All values below are estimates from a machine-learned model of what the named method would give, not calculations or measurements. Some random noise has been added.

[ML-predicted HSE06] The neutral binding energy (referenced to the two isolated neutral defects, positive if pairing is favoured) for the Cl_Se substitutional defect in the first coordination shell of Sb substituting for Mo in MoSe₂ monolayer is 2.0 eV.
The entry for an interface holding an amount of B equivalent to 0.21 ML between Al(111) and TaB(111) (CrB type) (remark: not checked against measurements) records the ML-predicted r2SCAN interfacial work of separation (both surfaces relaxed, impurity retained by the one that binds it more strongly) as 3.0 J m⁻².
The ML-predicted HSE06 data give the complex binding energy (energy cost of separating the pair) for neutral defects for a tantalum–lithium defect pair (Ta_i–Li_i) in GaP as about 0.88 eV.
What does ML-predicted r2SCAN give for the interfacial segregation energy of the Ag interstitial at the plane of contact between Mo₃Ge and Si(110) (remark: an idealized interface)? -1.74 eV.
The ML-predicted r²SCAN+rVV10 result for the relaxed film-substrate work of separation of the interface between Tl(0001) and LiTaO₃(101̄0) (lithium niobate type) containing 1.3e15 B atoms per square centimetre (remark: this method failed a lab check: a work of adhesion's change between two substrates) is 0.5 J m⁻².
[ML-predicted HSE06] The association energy for neutral defects (positive = bound) for the Au-Ca pair (AuW–CaW) in 2H-tungsten diselenide is about 0.7 eV.
In the ML-predicted HSE06 description of WSe₂ monolayer with an added Pd atom on top of the layer sitting right next to the B adatom, the pair dissociation energy (energy needed to split the neutral pair into isolated neutral defects) is 1.3 eV.
ML-predicted r2SCAN predicts the segregation energy (energy change on moving the dopant from inside the semiconductor to its most stable interface site) for a substitutional Bi atom in the interfacial region of Ti/SiGe(110) (remark: an idealized interface) to be -1.2 eV.
ML-predicted HSE06 predicts the E_b for neutral defects (positive = bound) for a copper interstitial paired with substitutional phosphorus on the oxygen site in quartz-type GeO2 to be 2.93 eV.
Method: ML-predicted HSE06; property: E$_{bind}$ (positive means attraction) for neutral defects; structure: a W-for-Ge substitution paired with a Se-for-Ge substitution in zinc blende Si$_{0.5}$Ge$_{0.5}$ (chemically ordered alloy); value: 1.7 eV.
The ML-predicted r²SCAN+rVV10 result for the film-substrate work of separation (including relaxation, with the impurity remaining on the surface where it is more stable) of Bi(0001) on TaN-terminated TaN(101̄1) (tungsten carbide structure) with B at a dose of 3.0e14 cm^-2 trapped beneath the film (remark: this method has passed no lab check, and failed one on pairs that react) is about 1.10 J m⁻².
The ML-predicted r²SCAN+rVV10 data give the relaxed work of separation for the Sn(100)/LiTaO₃(112̄0) (lithium niobate type) interface after the addition of 7.4 atoms of Cl per square nanometre (remark: this method failed a lab check: a work of adhesion's change between two substrates) as about 0.80 J m⁻².
The ML-predicted r2SCAN prediction for the work of separation after relaxation of the NiAl(110)/WB(112) (α-MoB type) junction incorporating F impurities at 1.1e15 cm⁻² (remark: not checked against measurements) is 0.7 J m⁻².
With the ML-predicted r2SCAN functional, the relaxed work of adhesion for the interface between W(110) and Si-terminated Ti₃SiC₂(0001) (312 MAX type) containing an amount of C equivalent to 1/3 ML (remark: not checked against measurements) works out to about 3.79 J m⁻².
Our ML-predicted HSE06 estimate of the binding energy of the complex (neutral pair from neutral constituents, positive = bound) for the complex formed by Na substituting for Mg and P substituting for O in rock salt magnesium oxide is 0.12 eV.
